At the ML-r2SCAN level, Ba2SiSe4 (P21/m) shows a mass per unit volume of 4.7 g/cc.